{"formula": "AlPSi₄", "sg": "P3m1", "case": "(0001) facet", "xc": "ML-r2SCAN+rVV10", "ionization potential [eV]": 4.82}